Estimated by a model fitted to DFT

monoclinic hafnium dioxide (P2_1/c, monoclinic), complex formed by phosphorus replacing hafnium and niobium replacing hafnium by surrogate HSE → binding energy (positive if they attract) (Nb_Hf(-1) + P_Hf(-1) → Nb_Hf–P_Hf(-2)) 0.05 eV